Estimates, from a fitted model

compound | ML-estimated band gap energy [electron-volts]
Ag2ZnGeSe4 | 1.61
Ba₂In₆O₁₁ | 2.88
NaTbSe₄ | 1.62
CsTb₂CuSe₄ | 1.57
Al₀.₀₁Cr₄.₉₉Se₈Tl | 0.67
SrZnSiTe₄ | 1.44
Sb2SnO6 | 2.75
Te₀.₉S₀.₁ | 0.54
K4MgAs2 | 1.13
orthorhombic Na₂InO₃ (Pnn2, orthorhombic) | 3.52
Na₂IrSe₃ | 0.98
Sb₄P₃NO₁₃ | 3.87
Ba₂ZnSi₁.₉₅Ge₀.₀₅S₇ | 3.93
N₀.₀₅C₀.₉₅ | 1.81
Cu₃NaV₂O₆ | 1.88
SrGaGeH | 0.76
ReCl₃.₆Br₀.₄ | 1.35
Na₂Mg₃(GeO₄)₂ | 5.25
Ta₆VSb₃O₂₅ | 3.47
Cd₄As₂Cl₃ | 1.91
YSnAsSe₂ | 0.81
BaGa₂P₂O₇ | 5.54
KLu₀.₉Dy₀.₁S₂ | 3.95
RbTe₃AsO₈ | 3.71
EuEr₂S₄ | 1.83
InAl₁.₈₅Te₀.₁₅Sb₃ | 1.24
NaH₀.₉₂F₀.₀₈ | 5.70
Ag₂HgSiS₄ | 2.20
Mg₃Te₀.₉₆Zr₀.₀₄O₆ | 4.64
CaMo₀.₀₅W₀.₉₅O₄ | 4.63
monoclinic Li₂GeSe₃ (Cc, monoclinic) | 2.22
P₆Se₄O₂₇ | 4.76